crystal  space group  system  theory  formation enthalpy [eV]
Cs$_2$TiN$_2$  Cmce  neutral N vacancy (VN), N-rich  ML-r2SCAN meta-GGA  3.6
orthorhombic YInO$_3$  -  neutral In vacancy (VIn), In-rich  ML-r2SCAN meta-GGA  8.1
Gd$_2$Ge$_2$O$_7$  P2$_1$/c  neutral Gd vacancy (VGd), Gd-rich  ML-r2SCAN meta-GGA  14.9
In$_3$FeSi$_3$  C2/m  neutral Si vacancy (VSi), Si-rich  ML-r2SCAN meta-GGA  0.4
Ca$_2$FeIrO$_6$  P$\bar{1}$  neutral O vacancy (VO), O-rich  ML-r2SCAN meta-GGA  3.3
Na$_2$B$_4$O$_7$  P$\bar{1}$  neutral O vacancy (VO), O-rich  ML-r2SCAN meta-GGA  5.9
Ge$_5$O(AsO$_4$)$_6$  P$\bar{3}$1c  neutral O vacancy (VO), O-rich  ML-r2SCAN meta-GGA  2.1
NiMn$_7$O$_{16}$  P2/m  neutral Mn vacancy (VMn), Mn-rich  ML-r2SCAN+rVV10  9.0
Sr$_2$Ag$_2$O$_3$  Pmmn  neutral O vacancy (VO), O-rich  ML-r2SCAN meta-GGA  2.7
AlTiNS$_2$  P$\bar{3}$m1  neutral S vacancy (VS), S-rich  ML-r2SCAN meta-GGA  2.0
SnTaSe$_4$  Cm  neutral Se vacancy (VSe), Se-rich  ML-r2SCAN meta-GGA  1.2
Ba3BeO3(O2)  P21  neutral Be vacancy, Be-rich  ML-r2SCAN meta-GGA  7.0